# Surrogate-model predictions for real and hypothetical materials

ML-r2SCAN run on ZrCrCuS₄ (P2/c, monoclinic) finished: static k value = 23